Pm-3m CH5N2SnCl0.18Br2.82 is characterized by a room-temperature ML-estimated band gap of 2.7 electronvolts.
The room-temperature ML-estimated fundamental band gap in Sr0.7Cd0.3Ga2Te4 is 1.64 eV.
Property summary for LiCl0.28Br0.72: ML-estimated band gap, 6.7 electron volts.
Correction: the ML-estimated band gap of CrErTe3 is 0.25 eV.
The ML-estimated band gap E_g of Sn0.9B0.1O2 [P42/mnm] has a value of 3.91 eV.
For GdV2HCoO8, the room-temperature ML-estimated band gap is 2.13 electron volts.
InCeO3 datasheet
ML-estimated bandgap (typ.): 2.3 electron-volts
TiYb4Se4O4 has an ML-estimated band gap that is 1.33 electron volts.
Meanwhile, the ML-estimated band gap of FeSr3O4Br is 2.09 eV.
Panel (b): Sn3P4 [Fd-3m], room-temperature ML-estimated band gap 0.9 eV.
Keep in mind that the ML-estimated band gap of Na5DyMo4O16 is 3.71 eV.
Nd1.8Pr1.2WCl3O6 (P6_3/m); ML-estimated forbidden gap; 3.74 electron volts
ML-estimated band gap [AgFe0.11Ga0.89O2] = 2.4 eV
In the case of CdK2P2O6, the room-temperature ML-estimated E_g is 4.7 eV.
Sample: W2AgFeO8. Known ML-estimated fundamental gap: 2.36 electron-volts.
Hint: Li0.75Na0.25TaO3 has an ML-estimated band-gap energy of 4.25 eV.